Q: What does ML-hybrid DFT (HSE06) give for Na6SrCaBi2O10 (C2)?
A: The estimated band gap Eg is 2.9 eV.

Q: What does ML-r²SCAN+U give for Fe2As2O7(010) surface (P-1) (from the bulk band edges)?
A: The IP is 5.7 eV.

Task: estimate the ML-r²SCAN+rVV10 with HSE06 band edges result for rhombohedral Y2C(0001) on top of trigonal CaCd2P2(0001) (remark: this method failed a lab check).
Answer: n-SBH 0.6 eV

Task: estimate the ML-r²SCAN+rVV10 result for amorphous hafnium-hydrogen (56 at.% Hf and 44 at.% H, 2.090 g/cm3) (remark: a learned potential made the glass).
Answer: E_form -0.4 eV atom⁻¹

Q: What does ML-r²SCAN+rVV10 with HSE06 band edges give for SnO2(100) (rutile type) with an Au(111) overlayer?
A: The n-SBH is -0.3 eV.

Task: estimate the ML-r²SCAN+rVV10 with HSE06 band edges result for 1L SnSe2 supported on NbN(100) (remark: this method failed a lab check).
Answer: n-SBH 0.0 eV

Q: What does ML-DFT (r2SCAN) give for Ba4TiW2O12 (R-3m)?
A: The E_form is -3.1 eV atom⁻¹.

Q: What does ML-DFT (r2SCAN) give for NaScSi2O6 (C2/c)?
A: The E_form is -3.2 eV atom⁻¹.

Task: estimate the ML-PBE0 result for Na2MgHf(PO4)2(SeO4) (Cc).
Answer: ε∞ 2.5

Q: What does ML-r²SCAN+U give for CrSb2O5N (Pmn21)?
A: The E_form is -1.5 eV atom⁻¹.

Task: estimate the ML-r²SCAN+rVV10 with HSE06 band edges result for C2/m Ni3Sn4(001) on F-43m AlSb(100), fit 2 (remark: this method failed a lab check).
Answer: n-SBH 1.1 eV

Task: estimate the ML-r²SCAN+rVV10 result for Rb2IrCl6 (Iba2).
Answer: estimated band gap Eg 0.1 eV